Estimates from a network trained on simulations for real and hypothetical materials.

## film of largely disordered SrW on amorphous ZrO$_2$, with 2 interfacial O atoms per nm²
ML-r2SCAN results
remark: a learned potential made the glass; this method failed a lab check
WF_eff: 3.45 eV